formula & functional & remark & Schottky barrier to the conduction band [eV] \\
\hline
TiS$_2$–1L-WSSe (S side down) interface & ML-r2SCAN+rVV10 with HSE06 band edges & this method failed a lab check & 1.69 \\
Mo (100)–1L-WSSe (Se side down) interface & ML-r2SCAN+rVV10 with HSE06 band edges & this method failed a lab check & 0.78 \\
monolayer BiOBr on IrO2(110) & ML-r2SCAN+rVV10 with HSE06 band edges & this method failed a lab check & 0.07 \\
TiSe$_2$–1L-antimonene interface & ML-r2SCAN+rVV10 with HSE06 band edges & this method failed a lab check & 1.59 \\
Tl (0001)–1L-HfS$_2$ interface & ML-r2SCAN+rVV10 with HSE06 band edges & this method failed a lab check & 0.23 \\
HfN (100)–1L-phosphorene interface & ML-r2SCAN+rVV10 with HSE06 band edges & this method failed a lab check & 0.20 \\
NiSi$_2$ (110)–1L-BiOCl interface & ML-r2SCAN+rVV10 with HSE06 band edges & this method failed a lab check & -0.07 \\
IrO$_2$ (110)–1L-MoSSe (S side down) interface & ML-r2SCAN+rVV10 with HSE06 band edges & this method failed a lab check & 1.15 \\
Ti$_2$CCl$_2$–1L-MoSSe (S side down) interface & ML-r2SCAN+rVV10 with HSE06 band edges & this method failed a lab check & 0.38 \\
PtTe–1L-BiOCl interface & ML-r2SCAN+rVV10 with HSE06 band edges & this method failed a lab check & 0.15 \\
CoSi$_2$ (110)–1L-α-In$_2$Se$_3$ (octahedral In down) interface & ML-r2SCAN+rVV10 with HSE06 band edges & this method failed a lab check & -0.17 \\
monolayer MoTe2 on PdBi2 & ML-r2SCAN+rVV10 with HSE06 band edges & this method failed a lab check & 0.37 \\